# Approximate values from a learned model for real and hypothetical materials (not calculations)

Compound & Symmetry & System & Theory & Result \\
\hline
(10-11)-oriented HfTa$_3$O$_6$ surface & R-3, no. 148 & from the bulk band edges & ML-r²SCAN & electron affinity χ 2.79 eV \\
Zn$_{17}$AgPPd$_2$Pt$_4$ & P1, no. 1 & - & ML-r²SCAN & absorption cross section per unit volume of a small sphere in water from 700 to 1350 nm 3.73 μm²/μm³ \\
Cr$_{2}$Rb$_{2}$KCl$_{9}$ & #148 & - & ML-r2SCAN+U+rVV10 & DOS effective mass m$_d$* of the conduction band 6.4 m₀ \\
V$_4$CrSn$_6$Te$_{10}$S$_4$ & P6$_3$/mcm, no. 193 & - & ML-r²SCAN & abs((N_↑ − N_↓)/(N_↑ + N_↓)) at E$_F$ 6.8 % \\